Machine-learning estimates, not calculations

| Crystal | Functional | Remark | Work of separation [J/m²] |
|---|---|---|---|
| Pmmn Cu3Ge(001) covered by Pm-3m ZrRh3(110) | surrogate r²SCAN+rVV10 | - | 3.53 |
| Pnma YF3(010) covered by Cmc21 Bi2SiO5(110) | surrogate r²SCAN+rVV10 | - | 0.28 |
| I4/mcm Fe2B(101) covered by R-3m PtCoO2(01-12) | surrogate r²SCAN+rVV10 | - | 3.06 |
| Fm-3m HfB12(100) on P6/mmm NdGa2(0001) | surrogate r²SCAN+rVV10 | - | 3.45 |
| P42/mnm RuIn3(101) covered by Fm-3m SrF2(110) | surrogate r²SCAN+rVV10 | - | 0.59 |
| R-3 MgTiO3(0001) covered by Fd-3m LuRh2(111) | surrogate r²SCAN+rVV10 | this method failed a lab check: work of separation | 2.93 |
| Fm-3m NaCl(110) on Pnma PrScO3(100) | surrogate r²SCAN+rVV10 | - | 0.92 |
| Pnma PtGe(101) covered by P63/mmc Be(0001) | surrogate r²SCAN+rVV10 | - | 2.71 |
| P21212 Pd7Se4(010) covered by Im-3m Mo(110) | surrogate r²SCAN+rVV10 | - | 3.43 |
| P42/mnm TiO2(110) on F-43m ZrCoBi(110) | surrogate r²SCAN+rVV10 | - | 2.02 |
| I-42d ZnCN2(110) covered by P-3m1 ZrSe2(0001) | surrogate r²SCAN+rVV10 | - | 0.28 |
| Pnma SrCO3(001) covered by R-3m Pt2Te3(0001) | surrogate r²SCAN+rVV10 | this method failed a lab check: work of separation | 0.27 |